Estimated by a model fitted to DFT

formula & functional & remark & result \\
\hline
fcc Pt (111) on a trigonal V6C5 (0001) substrate & estimated r2SCAN+rVV10 & - & interface separation energy 5 J/m^2 \\
rhombohedral Bi2Te2Se (0001) on a cubic CeO2 (111) substrate & estimated r2SCAN+rVV10 & - & interface separation energy 0.32 J/m^2 \\
Fm-3m TbTe(100) on Cmcm ScGe(111) & estimated r2SCAN+rVV10 & - & interface separation energy 1.04 J/m^2 \\
orthorhombic ZnSiN2 (100) on a triclinic Te3SeO8 (001) substrate & estimated r2SCAN+rVV10 & - & interface separation energy 1.17 J/m^2 \\
cubic AcH2 (110) on a chalcopyrite MgGeP2 (100) substrate & estimated r2SCAN+rVV10 & this method failed a lab check: work of separation & interface separation energy 1.82 J/m^2 \\
cubic CaSe (100) on a rhombohedral CsICl2 (11-20) substrate & estimated r2SCAN+rVV10 & - & interface separation energy 0.27 J/m^2 \\
Fm-3m YH2(111) on P63/mmc Dy(0001) & estimated r2SCAN+rVV10 & - & interface separation energy 1.98 J/m^2 \\
β-Mo2N (001) on an α-Pt2Si (100) substrate & estimated r2SCAN+rVV10 & - & interface separation energy 2.89 J/m^2 \\
fcc Pd (100) on a trigonal Sm2O2S (0001) substrate & estimated r2SCAN+rVV10 & this method failed a lab check: work of separation & interface separation energy 1.56 J/m^2 \\
cubic CoGa (110) on a rhombohedral Pt2Te3 (0001) substrate & estimated r2SCAN+rVV10 & - & interface separation energy 0.99 J/m^2 \\
bcc Mo (110) on a TaN (10-11) [P-62m] substrate & estimated r2SCAN+rVV10 & - & interface separation energy 4.14 J/m^2 \\
P6222 NbSi2(10-11) on P63/mmc V2AlC(0001) & estimated r2SCAN+rVV10 & - & interface separation energy 4.65 J/m^2 \\
CuZn (110)/TeO2 (101) (paratellurite structure) stack & estimated r2SCAN+rVV10 & this method failed a lab check: a work of adhesion's change between two substrates & work of interfacial separation per unit area 0.72 J/m^2 \\
Ca (001)/Sr-ended SrSnO3 (010) (orthorhombic perovskite structure) stack & estimated r2SCAN+rVV10 & this method failed a lab check: a work of adhesion's change between two substrates & work of interfacial separation per unit area 1.05 J/m^2 \\
hexagonal CuS (0001) on a hexagonal NiSb (0001) substrate & estimated r2SCAN+rVV10 & - & interface separation energy 2.9 J/m^2 \\
β-Mo2N (101) on an orthorhombic YGe (010) substrate & estimated r2SCAN+rVV10 & - & interface separation energy 3.27 J/m^2 \\